To the reader: each result here is what a machine-learned model estimates the named functional would give, not a calculation or measurement. Some random noise has been added.

For a system consisting of one Hf atom in an interstitial position bound to the dopant-decorated vacancy P3V in Si, the ML-HSE06 neutral-interstitial binding energy is 2.84 eV.
If ML-HSE06 is used for Cu substituting for Ge immediately neighbouring substitutional F on the Si site in SiGe, ordered as zinc blende (the real alloy is random), the resulting pair dissociation energy (energy needed to split the neutral pair into isolated neutral defects) is 1.9 eV.
The entry for a vacant site bordered by one As in substitutional positions in Si after capturing the Ti_i defect (remark: all defects neutral) records the ML-HSE06 stepwise interstitial binding energy as 2.52 eV.
For a vacancy with two Se on neighbouring lattice sites in silicon after capturing Li at an interstitial site, we find the ML-HSE06 sequential binding energy (energy with which the preformed neutral cluster holds one further neutral interstitial) to be 1.8 eV.
Using ML-HSE06, we find that the neutral-state binding energy for an interstitial H atom next to one Au atom in place of a host Ge atom in SiGe is about 1.4 eV.
ML-HSE06 total binding energy for a cluster of two Al and one Be substituted next to a vacancy in Si (Fd-3m) (remark: all defects neutral): 4.2 eV.
Based on ML-HSE06, the total binding energy (neutral cluster relative to all its separate neutral parts, positive if bound) for a vacancy with two S on neighbouring lattice sites in Si (Fd-3m) is estimated at 5.42 eV.
Note that the ML-HSE06 pair binding energy (energy of the isolated neutral defects minus that of the neutral pair) for a pair of adjacent defects in SiGe (F-43m) comprising the Pd-on-Ge substitution and Sn on the Si sublattice is 0.06 eV.
When Ni occupying one Si site and one Na atom in an interstitial position side by side in SiGe, ordered as zinc blende (the real alloy is random) is treated with ML-HSE06, the neutral-pair binding energy (positive when the pair is more stable than its separate neutral parts) is about 1.4 eV.
